compound	space group	functional	result
Sr3AsI3	Pm-3m, No. 221	ML-HSE	electronic permittivity 4.5
barium palladium hafnium oxide (Ba3PdHf2O9)	P-3m1, No. 164	ML-r²SCAN	bulk modulus 165 GPa